Formula & Symmetry & Theory & Estimated band-gap energy [eV] \\
\hline
Rh3Ca & I4/mmm & ML-hybrid DFT (HSE06) & 0.00 \\